Compound  Symmetry  Theory  Remark  Result
PdCoO2/Si(111), with Pt segregation  -  ML-r²SCAN  -  interface energy -4.48 J/m2
hexagonal Y10RhSn3 (10-11)  P63/mmc  ML-r²SCAN  -  surface energy 1.11 J/m2
NiAl(110) on O-ended PtCoO2(0001) (delafossite structure)  -  ML-r2SCAN+rVV10  this method failed a lab check  W_sep 3.34 J/m2
orthorhombic PtSiO4 (112)  Pnc2  ML-r²SCAN  -  E_vac − E_VBM 7.12 eV